Compound, Method, Remark, Work of separation per unit area [J m-2]
NiSi (011) on top of PbTe (110), ML-r2SCAN+rVV10, this method failed a lab check, 1.14
Sn (101) on top of Er₂O₂Se (0001), ML-r2SCAN+rVV10, this method failed a lab check, 0.54
Cr₅B₃ (112) on top of trigonal Si₃N₄ (101̄0), ML-r2SCAN+rVV10, this method failed a lab check, 3.72
V (110) on top of ZnGa₂O₄ (100), ML-r2SCAN+rVV10, this method failed a lab check, 3.85
tetragonal MoO₂ (101) on top of La₂SiO₅ (100), ML-r2SCAN+rVV10, this method failed a lab check, 1.37
MgTe₂ (100) on top of Hf₅Si₃ (101̄0), ML-r2SCAN+rVV10, this method failed a lab check, 2.60
Ti₅Si₄ (001) on top of YInO₃ (112̄0), ML-r2SCAN+rVV10, this method failed a lab check, 2.46
ScAl₃ (111) on top of HfN (100), ML-r2SCAN+rVV10, this method failed a lab check, 2.00
Pm-3m TbHg(110) on Pmmn Cu3Sn(001), ML-r2SCAN+rVV10, this method failed a lab check, 2.24
P6/mmm TaB2(10-12) on Pnma Sb2S3(100), ML-r2SCAN+rVV10, this method failed a lab check, 2.26
LaPb₃ (110) on top of AlGaN₂ (100) [wurtzite (11-20)], ML-r2SCAN+rVV10, this method failed a lab check, 1.42
TaAs (001) on top of SrAu₂O₄ (100), ML-r2SCAN+rVV10, this method failed a lab check, 5.87
Ta₂Si (101) on top of ZnSe (110), ML-r2SCAN+rVV10, this method failed a lab check, 1.79
ZnFe₂O₄ (110) on top of YIn₆ (111) [Pm3̄m], ML-r2SCAN+rVV10, this method failed a lab check, 1.71
MoC (101̄1) on top of IrGe (101), ML-r2SCAN+rVV10, this method failed a lab check, 3.72
Cu₃Au (111) on top of rhombohedral LaAlO₃ (112̄0), ML-r2SCAN+rVV10, this method failed a lab check, 1.05
"Ta₂Si (112) on top of monoclinic MoO₂ (100), fit 4", ML-r2SCAN+rVV10, this method failed a lab check, 2.90
Pm-3m CsCl(110) on Pm-3m TlCl(110), ML-r2SCAN+rVV10, this method failed a lab check, 0.40
P-62m Pd2Si(10-10) on Pm-3m TbZn(100), ML-r2SCAN+rVV10, this method failed a lab check, 3.46
LaSn₃ (100) on top of Co₂MnAl (110), ML-r2SCAN+rVV10, this method failed a lab check, 2.56
VFeSb (110) on top of YNiSb (110), ML-r2SCAN+rVV10, this method failed a lab check, 3.00
"HgIn (112̄0) on top of orthorhombic BaTiO₃ (010), fit 3", ML-r2SCAN+rVV10, this method failed a lab check, 0.73
Ca₃SnO (110) on top of Nb₂O₅ (001), ML-r2SCAN+rVV10, this method failed a lab check, 1.51
"SrO (100) on top of Y₂MoO₆ (010), fit 2", ML-r2SCAN+rVV10, this method failed a lab check, 0.94